## amorphous Sb oxynitride with 65% N
ML-r²SCAN with HSE06's shift results
remark: a learned potential made the glass; this method failed a lab check
predicted Tauc bandgap E_g: 2.22 eV

## orthorhombic In5As3S3 [Pmm2], substitutional Sn on the As site (SnAs)
ML-r²SCAN with HSE06 band edges results
remark: further charges may be stable
(0/-1) charge transition level above the VBM: 0.47 eV